Estimates from a network trained on simulations for materials that may not exist

According to ML-r²SCAN+rVV10, amorphous Bi80N20 oxide (remark: a learned potential made the glass) has a density of 7.8 g/cm³.

According to ML-r²SCAN+rVV10, amorphous B0.59Si0.41O1.37N0.22 (remark: a learned potential made the glass) has a density of 2.1 g/cm³.

At the ML-r²SCAN+rVV10 level, amorphous Ga0.64B0.36O1.39N0.07 (remark: a learned potential made the glass) shows a density of 4.2 g/cm³.

According to ML-r2SCAN meta-GGA, amorphous Ni75P19Ta6 (remark: a learned potential made the glass) has a density of 9.1 g/cm³.

According to ML-r²SCAN+rVV10, amorphous La2O3-ZrO2 (49.6 mol% ZrO2, balance La2O3) (remark: a learned potential made the glass) has a density of 6.0 g/cm³.

At the ML-r²SCAN+rVV10 level, amorphous B0.51Si0.49O1.38N0.24 (remark: a learned potential made the glass) shows a density of 2.1 g/cm³.

At the ML-r²SCAN+rVV10 level, amorphous Ni51Hf49 oxide (remark: a learned potential made the glass) shows a density of 8.3 g/cm³.

At the ML-r²SCAN+rVV10 level, amorphous Al47Ba28Zr15La10 oxynitride with 36% N (remark: a learned potential made the glass) shows a density of 4.6 g/cm³.

At the ML-r²SCAN+rVV10 level, amorphous Sb15As13Se72 (remark: a learned potential made the glass) shows a density of 4.7 g/cm³.

According to ML-r²SCAN+rVV10, amorphous Cr54Bi25Nb21 oxide (remark: a learned potential made the glass) has a density of 5.4 g/cm³.

According to ML-r²SCAN+rVV10, amorphous Si71La26B3 oxide (remark: a learned potential made the glass) has a density of 3.5 g/cm³.

According to ML-r²SCAN+rVV10, amorphous Al2O3/La2O3-doped ZrO2 (13.2 mol% Al2O3 and 6.6 mol% La2O3) (remark: a learned potential made the glass) has a density of 5.2 g/cm³.

At the ML-r²SCAN+rVV10 level, amorphous Zr64La23Si7Hf6 oxide (remark: a learned potential made the glass) shows a density of 5.7 g/cm³.

At the ML-r²SCAN+rVV10 level, amorphous Si54Ti24Ge22 (remark: a learned potential made the glass) shows a density of 4.5 g/cm³.

According to ML-r²SCAN+rVV10, amorphous ZnO-TiO2-In2O3-Ga2O3 (19.9 mol% TiO2, 7.7 mol% In2O3 and 2.8 mol% Ga2O3, balance ZnO) (remark: a learned potential made the glass) has a density of 5.5 g/cm³.

At the ML-r²SCAN+rVV10 level, amorphous ZrO2-Lu2O3-SiO2 (16.4 mol% SiO2 and 9.3 mol% Lu2O3, balance ZrO2) (remark: a learned potential made the glass) shows a density of 5.7 g/cm³.